Machine-learning estimates, not calculations

rhombohedral RbErS2(0001) on top of tetragonal Ba2ZnN2(101); ML-estimated r2SCAN+rVV10; work of separation: 0.9 J/m²
cubic TiIr3(110) on top of hexagonal zirconium diboride (10-11); ML-estimated r2SCAN+rVV10; work of separation: 4.78 J/m²
orthorhombic dinickel silicide (101) on top of orthorhombic magnesium tetraboride (100); ML-estimated r2SCAN+rVV10 (remark: this method failed a lab check: work of separation); work of separation: 2.39 J/m²
cerium(001)–TaN-terminated tantalum nitride (10−11) (tungsten carbide type) interface; ML-estimated r2SCAN+rVV10 (remark: this method has passed no lab check, and failed one on pairs that react); work of separation: 3.44 J/m²
foordite tin niobate (100) on top of hexagonal Al5C3N(0001); ML-estimated r2SCAN+rVV10; work of separation: 0.39 J/m²
CaF2-type nickel disilicide (111) on top of cubic ZrRu(110); ML-estimated r2SCAN+rVV10; work of separation: 3.78 J/m²
tetragonal dimolybdenum nitride (100) on top of cubic LaZn(110); ML-estimated r2SCAN+rVV10; work of separation: 2.57 J/m²
Fm-3m ThGe(100) on Pm-3n V3Ge(100); ML-estimated r2SCAN+rVV10; work of separation: 2.52 J/m²
orthorhombic SrSi6N8(100) on top of cubic lead telluride (100); ML-estimated r2SCAN+rVV10; work of separation: 1.03 J/m²
I4/mcm Mo5Ge3(110) on Fm-3m LaTe(100); ML-estimated r2SCAN+rVV10; work of separation: 1.74 J/m²
cubic tantalum carbide (100) on top of cubic SrTl(110); ML-estimated r2SCAN+rVV10; work of separation: 1.32 J/m²
hexagonal tantalum diboride (0001) on top of cubic lanthanum hexaboride (111); ML-estimated r2SCAN+rVV10; work of separation: 4.46 J/m²
tantalum nitride (10-10) (P-62m) on top of cubic thorium mononitride (100); ML-estimated r2SCAN+rVV10; work of separation: 3.07 J/m²
I41md NbAs(101) on Pm-3m SrMg(110); ML-estimated r2SCAN+rVV10; work of separation: 2.21 J/m²
R3m NiS(11-20) on Im-3m K(100); ML-estimated r2SCAN+rVV10; work of separation: 1.68 J/m²
trigonal SrMg2N2(10-11) on top of rhombohedral RbTmS2(10-14); ML-estimated r2SCAN+rVV10; work of separation: 0.73 J/m²